Estimates for ideal, clean interfaces

Within estimated r2SCAN+rVV10, the WSi₂(001)/AgInO₂(01-12) interface (remark: this method failed a lab check: work of separation) is found to have a work of separation of 2.3 J/m².